ML estimates for known or invented materials:

formula	space group	system	method	surface energy per unit area [J/m^2]
IrPd₅Al₂ intermetallic	I4/mmm, #139	(101) face	ML-r2SCAN	1.87
Sr2AlSbO5	P4/nmm	(113) surface	ML-r2SCAN	0.85
manganese nickel antimonide MnNiSb	F4̄3m, #216	(110) face	ML-r2SCAN	1.34
SrMo2O4(AsO4)2	P21/c	(010) surface	ML-r²SCAN+rVV10	0.54